1. glassy CaO-GeO2 (34 mol% GeO2, balance CaO): ML-r²SCAN (remark: a learned potential made the glass) low-frequency dielectric constant 11.7